Task: estimate the ML-r²SCAN+D3 result for a-Si₃₀Te₇₀ (remark: a learned potential made the glass).
Answer: estimated gap without tail states 1.35 eV

Task: estimate the ML-r²SCAN+U result for Mn₂FeB₂Pb₂O₁₀ (P-1).
Answer: mean electron effective mass 2.75 m_e

Q: What does ML-r²SCAN with HSE06 band edges give for a Fe₃Pt/Ge (001) Schottky contact (remark: this method failed a lab check)?
A: The electron barrier is 0.58 eV.

Task: estimate the ML-r2SCAN meta-GGA result for amorphous 34.4La₂O₃–43.8MgO–21.9Ta₂O₅ (mol%) (remark: a learned potential made the glass).
Answer: formation energy -3.25 eV/atom